Predictions of a model fitted to DFT for materials that may not exist:

formula; space group; case; theory; remark; result
HgSnGeO5; C2/c; (100) surface, from the bulk band edges; ML-r2SCAN; -; ionization potential 7.18 eV
Li2LaAlO4; R-3m; -; ML-r2SCAN; -; electronic permittivity by r2SCAN 3.66
ordered Sr₀.₅Ca₀.₅EuErTe₄; No. 8; -; ML-r2SCAN; 4f levels left out; predicted band gap 0.00 eV
Cd₂PbS₃; No. 1; -; ML-r2SCAN+rVV10; -; hole mass 0.93 m_e
glassy yttrium lanthanum titanium oxide (Y₀.₅₈La₀.₃₈Ti₀.₀₄O₁.₅₂); -; -; ML-r2SCAN with HSE06's shift; "a learned potential made the glass; this method failed a lab check"; predicted Tauc gap 4.84 eV
glassy In₃As₂; -; -; ML-r2SCAN; a learned potential made the glass; static dielectric constant 25.7
BaInLiMgSe₄; No. 82; I_Se defect; an ML model of the study of a defect (r2SCAN, against HSE06's band edges, with one trapped carrier's self-interaction removed); further charges may be stable; defect's formation energy in mid-gap, under the growth that favours it 0.74 eV
AlO₅ScTi; No. 5; Cl_O defect; ML-r2SCAN with HSE06 band edges; further charges may be stable; transition level above valence band (+1/0) 3.97 eV